However they are worded, all statements below give machine-learned estimates of the named method's results, not calculations or measurements. Some random noise has been added.

Turning to CaGe2 on Si(111) with one Co atom in an interstitial position at the interface (remark: an idealized interface), the ML-r²SCAN segregation energy (final minus initial energy as the dopant leaves the semiconductor interior for the best interface site) amounts to -1.14 eV.
Checked the ML-r2SCAN+rVV10 relaxed separation work for the Cr(110)-on-VC(110) (rock salt structure) interface carrying a sheet density of 9.6e14 Mg atoms per cm² (remark: this method has passed no lab check, and failed one on pairs that react) and got 2.38 J/m2.
For a system consisting of the complex formed by substitutional rhenium and hafnium at an interstitial site in diamond-cubic Ge, the ML-HSE binding energy E_b (> 0 is attractive) for neutral defects is 2.2 eV.
The ML-HSE data give the sequential binding energy (energy with which the preformed neutral cluster holds one further neutral interstitial) for Zn at an interstitial site held at a vacancy with one S on neighbouring lattice sites in diamond cubic Si (Fd-3m, No. 227) as about 4.64 eV.
For a vacancy whose nearest neighbours include one B and two Ga in diamond-cubic Ge (#227) (remark: all defects neutral), the ML-HSE total cluster binding energy is about 1.15 eV.
Going by ML-HSE, the binding energy (energy cost of separating the pair) for neutral pair from neutral constituents for the Zn–Pd complex (Zn_{La}–Pd_{i}) in A-lanthana should be 4.5 eV.
For an interface between SrSi and SiGe(110) containing Al at an interstitial site (remark: an idealized interface), the dopant segregation energy expected from ML-r²SCAN is -2.8 eV.
The table lists the ML-HSE association energy (neutral defects, positive if bound) for a Hf–Co defect pair (Hf_Ga–Co_i) in ZnGaInO4 (P2/m, alloy with ordered site occupancy) as -0.51 eV.
